crystal  symmetry  functional  remark  result
Be7ZnGa16Te16S16  C2  ML-HSEsol  -  predicted energy band gap 2.3 eV
Gd$_2$NbO$_5$  P2/c, No. 13  ML-HSE06  without LO-TO splitting  maximum zone-center phonon frequency (no LO-TO splitting) 769 1/cm